| Compound | Functional | Remark | φ_Bn [eV] |
|---|---|---|---|
| 1L Sb2Te3 on a Sc (0001) electrode | ML-r²SCAN+rVV10 with HSE06 band edges | this method failed a lab check | -0.18 |
| 1L MoSi2N4 on a VS2 electrode | ML-r²SCAN+rVV10 with HSE06 band edges | this method failed a lab check | 1.86 |
| 1L ZrSe2 on a TaSe2 electrode | ML-r²SCAN+rVV10 with HSE06 band edges | this method failed a lab check | 0.64 |
| 1L GeS on a 1T-TaS2 electrode | ML-r²SCAN+rVV10 with HSE06 band edges | this method failed a lab check | 1.94 |